calcium copper zinc silicide (Ca₂Cu₄ZnSi₃) (space group P4mm), (001)-oriented surface by ML-RPBE => RPBE adsorption energy of H -0.22 eV
tin titanium oxide (SnTi₂O₆) (space group C2/c), (110)-oriented surface, from the bulk band edges by ML-hybrid DFT (HSE06) => IP 8.53 eV
K3NbSe4 (space group Pnma), Sr on K's site by ML-hybrid DFT (HSE06) (remark: further charges may be stable) => (1+/0) CTL above the VBM 2.13 eV
Li₁₄Ca₂CdSiTe₁₂ (space group P2/m) by ML-hybrid DFT (HSE06) => predicted band gap 1.39 eV